Surrogate-model predictions

At the ML-estimated r²SCAN+rVV10 level, Pm-3m HfRu(111) on Pm-3m MgPd(111) shows a work of separation of 4.5 J/m².
According to ML-estimated r²SCAN+rVV10, FeCo(110) on top of TaP(103) has a work of separation of 3.56 J/m².
According to ML-estimated r²SCAN+rVV10, Nb2C(011) on top of Ti2InN(0001) has a work of separation of 3.66 J/m².
At the ML-estimated r²SCAN+rVV10 level, ErMg(110) on top of Cu3VS4(110) (remark: this method failed a lab check: work of separation) shows a work of separation of 2.42 J/m².
At the ML-estimated r²SCAN+rVV10 level, RuSe2(100) on top of AlSb(100) shows a work of separation of 1.72 J/m².
At the ML-estimated r²SCAN+rVV10 level, LaRh(010) on top of Ga(111) shows a work of separation of 2.3 J/m².
According to ML-estimated r²SCAN+rVV10, MgCu2(110) on top of MgAu(100) has a work of separation of 2.64 J/m².
At the ML-estimated r²SCAN+rVV10 level, ThN(110) on top of BaSb2O6(10-12) (remark: this method failed a lab check: work of separation) shows a work of separation of 3.16 J/m².
According to ML-estimated r²SCAN+rVV10, BaAg2(112) on top of K2O(110) (remark: this method failed a lab check: work of separation) has a work of separation of 0.92 J/m².
At the ML-estimated r²SCAN+rVV10 level, Pca21 HfO2(110) on P42/nmc ZrO2(100) shows a work of separation of 3.51 J/m².
According to ML-estimated r²SCAN+rVV10, Ce(001) on Mg-ended KMgF3(001) (cubic perovskite structure) (remark: this method failed a lab check: a work of adhesion's change between two substrates) has a work of separation of 0.73 J/m².
According to ML-estimated r²SCAN+rVV10, Pb(110) on top of LiPb(11-20) has a work of separation of 0.93 J/m².